Machine-learning estimates, not calculations

When F migration by the interstitial mechanism in Y2O3 (space group Ia-3) (bixbyite, charge +1) is calculated with ML-predicted r2SCAN meta-GGA, the migration barrier is 2.08 eV.
We ran ML-predicted HSE06 hybrid DFT on W diffusing interstitially in monoclinic zirconium(IV) oxide (space group P2₁/c, #14) (q = +1) and found that its migration barrier is 2.95 eV.
When Pd diffusing interstitially in bulk 2H-tungsten(IV) selenide (space group P6₃/mmc, #194) (q = +2) is calculated with ML-predicted HSE06 hybrid DFT, the migration barrier is 1.13 eV.
When In migration by the interstitial mechanism in LaAlO3 (space group R-3c) (rhombohedral, charge +1) is calculated with estimated r2SCAN meta-GGA, the migration barrier is 1.18 eV.
We ran ML-predicted HSE06 hybrid DFT on Ge diffusing interstitially in rhombohedral lithium metatantalate (space group R3c, #161) (q = +4) and found that its migration barrier is 2.3 eV.
When vanadium migration by the interstitial mechanism in SiC (space group P63mc) (4H, charge +1) is calculated with estimated HSE06 hybrid DFT, the migration barrier is 2.9 eV.
We ran ML-r2SCAN meta-GGA on Mn diffusing interstitially in GaN (gallium mononitride) (q = +3) and found that its migration barrier is 1.33 eV.
We ran ML-estimated r2SCAN meta-GGA on Ag migration by the interstitial mechanism in C (space group Fd-3m) (diamond-cubic, charge +1) and found that its migration barrier is 2.48 eV.
We ran estimated HSE06 hybrid DFT on Ru diffusing interstitially in monoclinic hafnium(IV) oxide (space group P2₁/c, #14) (q = +2) and found that its migration barrier is 3.68 eV.
When Te diffusing interstitially in corundum aluminum(III) oxide (space group R3̄c, #167) (q = 0) is calculated with ML-r2SCAN meta-GGA, the migration barrier is 1.45 eV.
We ran ML-r2SCAN meta-GGA on Vac_As-mediated I_As diffusion in GaAs (gallium monoarsenide) (q = +3) and found that its migration barrier is 2.64 eV.
When C diffusing interstitially in GaP (gallium monophosphide) (q = -2) is calculated with ML-predicted r2SCAN meta-GGA, the migration barrier is 1.1 eV.
When P diffusing interstitially in GaSb (gallium(III) antimonide) (q = -1) is calculated with ML-predicted r2SCAN meta-GGA, the migration barrier is 0.7 eV.
When I diffusing interstitially in InP (indium monophosphide) (q = +1) is calculated with ML-estimated r2SCAN meta-GGA, the migration barrier is 1.05 eV.
We ran ML-estimated r2SCAN meta-GGA on Sb diffusing interstitially in β-trisilicon tetranitride (space group P6₃/m, #176) (q = -1) and found that its migration barrier is 0.31 eV.
We ran ML-HSE06 hybrid DFT on Cd diffusing interstitially in bixbyite scandium sesquioxide (space group Ia3̄, #206) (q = 0) and found that its migration barrier is 0.87 eV.
We ran ML-estimated HSE06 hybrid DFT on Fe diffusing interstitially in ZnO (zinc monoxide) (q = 0) and found that its migration barrier is 0.67 eV.
When Sn migration by the vacancy mechanism in ZnTe (space group F-43m) (zinc-blende, on Zn's site, paired with a vacancy of Zn, charge -2) is calculated with surrogate r2SCAN meta-GGA, the migration barrier is 1.46 eV.
We ran surrogate r2SCAN meta-GGA on Ru diffusing interstitially in zinc-blende boron nitride (space group F4̄3m, #216) (q = +1) and found that its migration barrier is 1.59 eV.
We ran ML-estimated r2SCAN meta-GGA on Co diffusing interstitially in bixbyite diindium trioxide (space group Ia3̄, #206) (q = +1) and found that its migration barrier is 0.87 eV.
We ran surrogate r2SCAN meta-GGA on As migration by the interstitial mechanism in Y3Al5O12 (space group Ia-3d) (garnet, charge -1) and found that its migration barrier is 0.71 eV.
We ran surrogate r2SCAN meta-GGA on Vac_Si-mediated Ca_Si diffusion in Si (elemental silicon) (q = -1) and found that its migration barrier is 2.46 eV.
We ran estimated r2SCAN meta-GGA on Vac_Si-mediated Sn_Si diffusion in fluorite-type cobalt disilicide (space group Fm3̄m, #225) and found that its migration barrier is 2.12 eV.
We ran estimated r2SCAN meta-GGA on Vac_Ca-mediated Si_Ca diffusion in fluorite-type calcium difluoride (space group Fm3̄m, #225) (q = 0) and found that its migration barrier is 2.12 eV.